Machine-learning estimates, not calculations

[estimated r²SCAN+rVV10] interface between AgMg(110) and HfO₂(110) (polar orthorhombic hafnia structure) (remark: this method failed a lab check: a work of adhesion's change between two substrates): work of separation = 1.4 J/m²
[estimated r²SCAN+rVV10] cubic TbHg(110)/cubic Nb₃Sn(110) interface: work of separation = 3.1 J/m²
[estimated r²SCAN+rVV10] interface between Na(110) and HfC(001) (rock salt structure) (remark: this method has passed no lab check, and failed one on pairs that react): work of separation = 1.1 J/m²
[estimated r²SCAN+rVV10] Pb(111) on ZnO(10−10) (wurtzite structure) (remark: this method failed a lab check: a work of adhesion's change between two substrates): work of separation = 0.8 J/m²
[estimated r²SCAN+rVV10] P6/mmm TiB2(10-11) on Fm-3m AcH2(110): work of separation = 1.6 J/m²
[estimated r²SCAN+rVV10] marcasite-type CuSe₂(010)/orthorhombic Sr₃GeO(010) interface (remark: this method failed a lab check: work of separation): work of separation = 1.7 J/m²
[estimated r²SCAN+rVV10] Pm-3m LaSn3(110) on Fm-3m NaBr(110) (remark: this method failed a lab check: work of separation): work of separation = 0.4 J/m²
[estimated r²SCAN+rVV10] hexagonal Ta₃AlC₂(0001)/monoclinic Te₂O₅(001) interface (remark: this method failed a lab check: work of separation): work of separation = 3.5 J/m²
[estimated r²SCAN+rVV10] rhombohedral Ni₃C(01-12)/CsCl-type HoHg(110) interface: work of separation = 3.4 J/m²
[estimated r²SCAN+rVV10] P4/mmm PdHg(101) on Fm-3m KI(110) (remark: this method failed a lab check: work of separation): work of separation = 0.5 J/m²
[estimated r²SCAN+rVV10] monoclinic CuAl(001)/orthorhombic Rh₂S₃(100) interface (remark: this method failed a lab check: work of separation): work of separation = 2 J/m²
[estimated r²SCAN+rVV10] Re(0001) on N-ended TaN(0001) (tungsten carbide structure) (remark: this method has passed no lab check, and failed one on pairs that react): work of separation = 4.6 J/m²